Estimates from a network trained on simulations for materials that may not exist.

Formula  Symmetry  System  Theory  Surface formation energy [J m-2]
C16H10S2  #2  (1-20) face  ML-r2SCAN+rVV10  0.11
NaTe3  #229  (310) face  ML-r2SCAN+rVV10  0.32
Li3SbO4  P2/c  (10-1) surface  ML-r2SCAN+rVV10  1.11
CuAlB2As4  #121  (101) face  ML-DFT-r2SCAN  0.80
ZrWRu2  #127  (110) face  ML-DFT-r2SCAN  2.16
Bi3GeTe6  #146  (0001) face  ML-r2SCAN+rVV10  0.16
YRh4Ge2  #62  (210) face  ML-DFT-r2SCAN  1.71
VPt3Si2  #115  (102) face  ML-DFT-r2SCAN  1.79
CsIn5AgAs3Pt10  Pmmn  (031) surface  ML-DFT-r2SCAN  0.78
AuSe4S2Br2  #2  (110) face  ML-r2SCAN+rVV10  0.20
TaCoIr  #194  (10-10) face  ML-DFT-r2SCAN  2.68
Mg3SnO  #166  (21-31) face  ML-DFT-r2SCAN  0.74
Ge3Pd5  #65  (021) face  ML-DFT-r2SCAN  0.96
Ba2AlSn3  #8  (010) face  ML-DFT-r2SCAN  0.53
PtSi2P3  #44  (010) face  ML-DFT-r2SCAN  0.97
Ho2CTe  #166  (0001) face  ML-DFT-PBEsol  0.96
RaMn(PO4)2  #12  (100) face  ML-DFT-r2SCAN  0.90
Ta7Fe3Co3P7  #25  (110) face  ML-DFT-r2SCAN  2.28
Ga2SnBr6  R3  (0001) surface  ML-r2SCAN+rVV10  0.11
TeO2  #11  (011) face  ML-r2SCAN+D4  0.31
TiO2  Pm-3m  (110) surface  ML-DFT-r2SCAN  0.63
SrPd4O9  #150  (10-10) face  ML-DFT-r2SCAN  1.26
K2Li2SiO4  P-1  (010) surface  ML-r2SCAN+rVV10  0.59
Cu2VO3  #190  (10-10) face  ML-DFT-r2SCAN  0.59
InTi5S8  #12  (11-1) face  ML-DFT-PBEsol  0.46
CuAgTiTaO6  #216  (110) face  ML-DFT-r2SCAN  1.03
RbKMnCl4  P21/m  (10-1) surface  ML-r2SCAN+U+rVV10  0.22
Ba11Ir6O3  I4/mcm  (111) surface  ML-DFT-r2SCAN  0.51
Nb8GeP3Se8  #14  (10-1) face  ML-DFT-r2SCAN  0.29
In2GaSb3  #44  (132) face  ML-r2SCAN+rVV10  0.58
CrPa2O7  #166  (01-18) face  ML-DFT-r2SCAN  0.79
MnGa2  Cmcm  (021) surface  ML-DFT-r2SCAN  1.10